# Neural-network predictions

Calculations on single-layer WSSe (Se side down) in contact with TaN(100) with ML-r2SCAN+rVV10 yield a rigid work of separation of 1.01 J/m^2.

With ML-r2SCAN+rVV10, we obtain for monolayer GaTe on Rh(110) a rigid work of separation of 1.67 J/m^2.

Calculations on single-layer GaS in contact with Zn(10-10) with ML-r2SCAN+rVV10 yield a rigid work of separation of 0.31 J/m^2.

With ML-r2SCAN+rVV10, we obtain for monolayer α-In2Se3 (octahedral In down) on PdBi2 a rigid work of separation of 0.49 J/m^2.

Calculations on single-layer ZrS3 in contact with Cu3Au(111) with ML-r2SCAN+rVV10 yield a rigid work of separation of 1.08 J/m^2.

Calculations on single-layer PtTe2 in contact with 1T-TaS2 with ML-r2SCAN+rVV10 yield a rigid work of separation of 0.32 J/m^2.

Calculations on single-layer SnSe2 in contact with Mo(110) with ML-r2SCAN+rVV10 yield a rigid work of separation of 6.36 J/m^2.

Calculations on single-layer GaTe in contact with TiC(100) with ML-r2SCAN+rVV10 yield a rigid work of separation of 0.36 J/m^2.

With ML-r2SCAN+rVV10, we obtain for single-layer MoSSe (S side down) in contact with TiS2 a rigid work of separation of 0.29 J/m^2.

With ML-r2SCAN+rVV10, we obtain for single-layer SnS in contact with Pb(100) a rigid work of separation of 0.44 J/m^2.

With ML-r2SCAN+rVV10, we obtain for monolayer SnSe2 on Y(0001) a rigid work of separation of 7.39 J/m^2.

With ML-r2SCAN+rVV10, we obtain for single-layer GaS in contact with Rh(110) a rigid work of separation of 1.44 J/m^2.

With ML-r2SCAN+rVV10, we obtain for single-layer PdSe2 in contact with TiSe2 a rigid work of separation of 0.28 J/m^2.

Calculations on single-layer PdS2 in contact with ZrSiSe with ML-r2SCAN+rVV10 yield a rigid work of separation of 0.28 J/m^2.

With ML-r2SCAN+rVV10, we obtain for single-layer GaS in contact with As(0001) a rigid work of separation of 0.22 J/m^2.

With ML-r2SCAN+rVV10, we obtain for monolayer ZrSe2 on RuO2(110) a rigid work of separation of 0.33 J/m^2.